Surrogate-model predictions for possibly hypothetical materials:

ZrInAg3SnIr [Pm]; ML-DFT-r2SCAN; permittivity at 633 nm (ε2): 22
tetragonal CaPtRhTi2 [No. 119]; ML-DFT-r2SCAN; permittivity at 633 nm (ε2): 16
hexagonal Mo6Si2B [No. 189]; ML-DFT-r2SCAN; permittivity at 633 nm (ε2): 26
tetragonal ZrNbBi [No. 139]; ML-DFT-r2SCAN; permittivity at 633 nm (ε2): 21
LaRh2Bi2 [P-4]; ML-DFT-r2SCAN; permittivity at 633 nm (ε2): 16
VNi2Ir2 [C2/m]; ML-DFT-r2SCAN; permittivity at 633 nm (ε2): 43
tetragonal Sn4CoCu [No. 124]; ML-DFT-r2SCAN; permittivity at 633 nm (ε2): 32
cubic Nb3Ni20B6 [No. 225]; ML-DFT-r2SCAN; permittivity at 633 nm (ε2): 27
La2SnS5 [Pbam]; ML-r2SCAN+rVV10; permittivity at 633 nm (ε2): 4
orthorhombic MnNi2Bi [No. 53]; ML-r2SCAN+rVV10; permittivity at 633 nm (ε2): 21
tetragonal HfTe4 [No. 124]; ML-r2SCAN+rVV10; permittivity at 633 nm (ε2): 13
NiZnAs [Im-3m]; ML-DFT-r2SCAN; permittivity at 633 nm (ε2): 13